Task: estimate the ML-r2SCAN+rVV10 result for amorphous Co73Ti21La6 oxide (remark: a learned potential made the glass).
Answer: formation energy -2.23 eV/atom